Estimates from a network trained on simulations for possibly hypothetical materials (not first-principles results).

rhombohedral bismuth telluride (0001) with a hexagonal neodymium (0001) overlayer | ML-r2SCAN+rVV10 with HSE06 band edges (remark: this method failed a lab check; 4f levels left out) | barrier height ΦBn -0.60 eV
rhombohedral silver indium oxide (11-20) with a cubic titanium nitride (100) overlayer, lattice match 2 | ML-r2SCAN+rVV10 with HSE06 band edges (remark: this method failed a lab check) | barrier height ΦBn -0.19 eV
cubic aluminum arsenide (110) with a monoclinic tantalum diantimonide (20-1) overlayer | ML-r2SCAN+rVV10 with HSE06 band edges (remark: this method failed a lab check) | barrier height ΦBn 0.86 eV
orthorhombic AlGaN2 (010) [wurtzite (10-10)] with a cubic YPt3 (100) overlayer, lattice match 4 | ML-r2SCAN+rVV10 with HSE06 band edges (remark: this method failed a lab check) | barrier height ΦBn 2.44 eV
trigonal Ba5Nb4O15 (0001) with a hexagonal carbon (0001) overlayer | ML-r2SCAN+rVV10 with HSE06 band edges (remark: this method failed a lab check) | barrier height ΦBn 2.45 eV
Fm-3m Al(100) on R-3c AlF3(10-14) | ML-r2SCAN+rVV10 with HSE06 band edges (remark: this method failed a lab check) | barrier height ΦBn 2.62 eV
tetragonal gold(I) bromide (001) with a tetragonal ruthenium dioxide (101) overlayer | ML-r2SCAN+rVV10 with HSE06 band edges (remark: this method failed a lab check) | barrier height ΦBn 1.65 eV
rhombohedral bismuth telluride (0001) with a cubic Ti3InN (111) overlayer | ML-r2SCAN+rVV10 with HSE06 band edges (remark: this method failed a lab check) | barrier height ΦBn -0.71 eV
cubic sodium oxide (110) with a monoclinic Pt6Si5 (001) overlayer, lattice match 3 | ML-r2SCAN+rVV10 with HSE06 band edges (remark: this method failed a lab check) | barrier height ΦBn 0.42 eV
Fm-3m Al(111) on P-3m1 SrZn2As2(10-11) | ML-r2SCAN+rVV10 with HSE06 band edges (remark: this method failed a lab check) | barrier height ΦBn 0.72 eV
Pm-3m Fe4N(100) on R3m GaSe(0001) | ML-r2SCAN+rVV10 with HSE06 band edges (remark: this method failed a lab check) | barrier height ΦBn 0.69 eV
orthorhombic distrontium silicide (001) with an orthorhombic IrGe (001) overlayer | ML-r2SCAN+rVV10 with HSE06 band edges (remark: this method failed a lab check) | barrier height ΦBn 0.46 eV
hexagonal manganese telluride (11-20) with an orthorhombic copper germanium telluride (010) overlayer | ML-r2SCAN+rVV10 with HSE06 band edges (remark: this method failed a lab check) | barrier height ΦBn 0.75 eV
orthorhombic strontium bismuth tantalate (110) with a hexagonal rhenium (0001) overlayer | ML-r2SCAN+rVV10 with HSE06 band edges (remark: this method failed a lab check) | barrier height ΦBn 0.49 eV
tetragonal magnesium germanium phosphide (110) with a trigonal Sb2Te (0001) overlayer | ML-r2SCAN+rVV10 with HSE06 band edges (remark: this method failed a lab check) | barrier height ΦBn 1.02 eV
I4/mmm ZrH2(101) on Pn-3m Cu2O(110) | ML-r2SCAN+rVV10 with HSE06 band edges (remark: this method failed a lab check) | barrier height ΦBn 0.71 eV
P4/mmm TiAl(101) on I41/a CaMoO4(001) | ML-r2SCAN+rVV10 with HSE06 band edges (remark: this method failed a lab check) | barrier height ΦBn 0.46 eV
cubic strontium oxide (100) with a cubic chromium (110) overlayer | ML-r2SCAN+rVV10 with HSE06 band edges (remark: this method failed a lab check) | barrier height ΦBn 1.48 eV
P4/mmm TiAl(001) on P21/c HfO2(11-1) | ML-r2SCAN+rVV10 with HSE06 band edges (remark: this method failed a lab check) | barrier height ΦBn 1.17 eV
Fm-3m TiN(100) on Pnma SnSe(100) | ML-r2SCAN+rVV10 with HSE06 band edges (remark: this method failed a lab check) | barrier height ΦBn -0.21 eV
P-6m2 TaN(10-10) on R-3 Ba2BiSbO6(10-14), fit 2 | ML-r2SCAN+rVV10 with HSE06 band edges (remark: this method failed a lab check) | barrier height ΦBn 0.71 eV
cubic germanium (111) with a tetragonal yttrium tetraboride (100) overlayer | ML-r2SCAN+rVV10 with HSE06 band edges (remark: this method failed a lab check) | barrier height ΦBn 0.49 eV
cubic gadolinium oxide (110) with a cubic copper (111) overlayer | ML-r2SCAN+rVV10 with HSE06 band edges (remark: this method failed a lab check; 4f levels left out) | barrier height ΦBn 2.19 eV
P63/mmc AuSn(0001) on R3m GeTe(11-20) | ML-r2SCAN+rVV10 with HSE06 band edges (remark: this method failed a lab check) | barrier height ΦBn 0.64 eV